formula; space group; functional; optical reflectivity R at 550 nm [%]
CaRhGe2; #62; ML-r2SCAN; 47.0
Rh3AgBe2O11; #216; ML-r2SCAN; 23.6
IrU2C2; #139; ML-r2SCAN; 50.3
BiBa3Ge3; #44; ML-r2SCAN; 40.9